Estimates for ideal, clean interfaces

With estimated r2SCAN+rVV10, we obtain for cubic SrSe(100) with a cubic LaMg(100) overlayer (remark: this method failed a lab check: work of separation) a work per unit area to separate the interface into two free surfaces of 0.64 J/m².
Calculations on cubic Rb2O(110) with a half-Heusler LiZnP(110) overlayer with estimated r2SCAN+rVV10 yield a work per unit area to separate the interface into two free surfaces of 1.03 J/m².
With estimated r2SCAN+rVV10, we obtain for fcc Cu(111) with a hexagonal Zr(10-10) overlayer a work per unit area to separate the interface into two free surfaces of 3.52 J/m².
With estimated r2SCAN+rVV10, we obtain for Pm-3m ScAl3(100) on P63/mmc Ru2B3(10-12) a work per unit area to separate the interface into two free surfaces of 4.03 J/m².
Calculations on tetragonal TaO2(100) with a hexagonal BaAg5(0001) overlayer with estimated r2SCAN+rVV10 yield a work per unit area to separate the interface into two free surfaces of 1.07 J/m².
Calculations on monoclinic Ga4GeO8(001) with a hexagonal MgB2(10-11) overlayer with estimated r2SCAN+rVV10 (remark: this method failed a lab check: work of separation) yield a work per unit area to separate the interface into two free surfaces of 2.36 J/m².
Calculations on L12 ThRh3(110) with a cubic LaMg(110) overlayer with estimated r2SCAN+rVV10 yield a work per unit area to separate the interface into two free surfaces of 4.06 J/m².
With estimated r2SCAN+rVV10, we obtain for hexagonal Ru(0001) with an orthorhombic V2C(110) overlayer a work per unit area to separate the interface into two free surfaces of 5.4 J/m².
Calculations on orthorhombic Sc2Te3(001) with a hexagonal Mg(0001) overlayer with estimated r2SCAN+rVV10 (remark: this method failed a lab check: work of separation) yield a work per unit area to separate the interface into two free surfaces of 0.59 J/m².
Calculations on hexagonal CaAgAs(10-10) with a cubic Rb2TeCl6(111) overlayer with estimated r2SCAN+rVV10 yield a work per unit area to separate the interface into two free surfaces of 0.97 J/m².
With estimated r2SCAN+rVV10, we obtain for Fd-3m Ge(110) on Pn-3m SiC2N4(110) a work per unit area to separate the interface into two free surfaces of 0.87 J/m².
With estimated r2SCAN+rVV10, we obtain for D8m V5Si3(100) with a hexagonal Mo2GaC(10-12) overlayer a work per unit area to separate the interface into two free surfaces of 4.16 J/m².
Calculations on P-3m1 CaO2H2(0001) on R-3c GaF3(0001) with estimated r2SCAN+rVV10 yield a work per unit area to separate the interface into two free surfaces of 0.53 J/m².
With estimated r2SCAN+rVV10, we obtain for antiperovskite Na3OCl(110) with a chalcopyrite AgAlTe2(101) overlayer a work per unit area to separate the interface into two free surfaces of 0.55 J/m².
Calculations on perovskite PrScO3(100) with a tetragonal ZnSnP2(110) overlayer with estimated r2SCAN+rVV10 yield a work per unit area to separate the interface into two free surfaces of 1.27 J/m².
With estimated r2SCAN+rVV10, we obtain for tetragonal Co2B(110) with a trigonal Ta2C(0001) overlayer a work per unit area to separate the interface into two free surfaces of 5.45 J/m².